| Formula | Symmetry | System | Method | Result |
|---|---|---|---|---|
| manganese orthosilicate(100) surface | Fd-3m, cubic | - | an ML model of the study of adsorption in HSE06+D4 (starting from r2SCAN's structures) | adsorption energy of COOH by HSE06+D4 -0.91 eV |
| YMg2Co9 | R-3m | (0001) surface | ML-RPBE | adsorption energy of S by RPBE -2.30 eV |
| La6Pt(10-17) surface | R-3m, rhombohedral | - | an ML model of the study of adsorption in HSE06+D4 (starting from r2SCAN's structures) | adsorption energy of CO by HSE06+D4 -3.00 eV |
| IrCo4La4O14(10-11) surface | P-3m1, trigonal | - | ML-RPBE | adsorption energy of N by RPBE 1.20 eV |
| Zn7Mg12Sr2(11-20) surface | P-6, hexagonal | - | ML-RPBE | adsorption energy of H by RPBE -0.28 eV |
| Ga3Ti(213) surface | I4/mmm, tetragonal | - | ML-r²SCAN | adsorption energy of CO by r2SCAN -1.56 eV |
| HfZnCuO4(310) surface | C2221, orthorhombic | - | ML-r²SCAN | adsorption energy of F by r2SCAN -0.16 eV |
| La2PbSe4(10-12) surface | P3m1, trigonal | - | ML-r²SCAN | adsorption energy of H by r2SCAN 0.85 eV |
| Al3AgY4(100) surface | P4/mmm, tetragonal | - | ML-r²SCAN | adsorption energy of H by r2SCAN -0.99 eV |
| Sn4LiSe8(11-1) surface | C2/m, monoclinic | - | ML-RPBE | adsorption energy of O by RPBE 1.36 eV |
| NiMgDy(010) surface | Cmcm, orthorhombic | - | ML-RPBE | adsorption energy of H by RPBE -0.45 eV |
| Rh10Ti2Ta3(0001) surface | P-3m1, trigonal | - | ML-RPBE | adsorption energy of N by RPBE 0.00 eV |